Surrogate-model predictions

{"formula": "rhombohedral CsGeI3 (11-20)/tetragonal Ba3SiO5 (112) interface", "xc": "ML-estimated r2SCAN+rVV10", "work of separation [J m⁻²]": 0.3}
{"formula": "P4/mmm NbIr(100) on I-4 ZnIn2Se4(100)", "xc": "ML-estimated r2SCAN+rVV10", "remark": "this method failed a lab check: work of separation", "work of separation [J m⁻²]": 2.15}
{"formula": "interface between Ce (001) and ZnF2 (110)", "xc": "ML-estimated r2SCAN+rVV10", "remark": "this method failed a lab check: a work of adhesion's change between two substrates", "work of separation [J m⁻²]": 1.74}
{"formula": "Fm-3m Pt(111) on I4/mcm TlSe(100)", "xc": "ML-estimated r2SCAN+rVV10", "remark": "this method failed a lab check: work of separation", "work of separation [J m⁻²]": 1.45}
{"formula": "hexagonal TaSi2 (0001)/cubic Ni3Si (100) interface", "xc": "ML-estimated r2SCAN+rVV10", "work of separation [J m⁻²]": 5.58}
{"formula": "Pm-3m ThTe(100) on P42/mnm FeGa3(001)", "xc": "ML-estimated r2SCAN+rVV10", "remark": "this method failed a lab check: work of separation", "work of separation [J m⁻²]": 3.39}
{"formula": "tetragonal WB (001)/cubic ScSb (100) interface", "xc": "ML-estimated r2SCAN+rVV10", "work of separation [J m⁻²]": 1.84}
{"formula": "orthorhombic Ag2O3 (010)/cubic HfO2 (110) interface", "xc": "ML-estimated r2SCAN+rVV10", "work of separation [J m⁻²]": 2.43}
{"formula": "orthorhombic HfSi2 (021)/tetragonal V3B2 (100) interface", "xc": "ML-estimated r2SCAN+rVV10", "work of separation [J m⁻²]": 4.17}
{"formula": "cubic LuIr2 (100)/cubic Y2Ti2O7 (100) interface", "xc": "ML-estimated r2SCAN+rVV10", "remark": "this method failed a lab check: work of separation", "work of separation [J m⁻²]": 2.59}
{"formula": "rhombohedral CuRhO2 (01-12)/orthorhombic SrN6 (001) interface", "xc": "ML-estimated r2SCAN+rVV10", "work of separation [J m⁻²]": 1.3}
{"formula": "cubic GdSb (100)/orthorhombic NiSb2 (110) interface", "xc": "ML-estimated r2SCAN+rVV10", "work of separation [J m⁻²]": 1.54}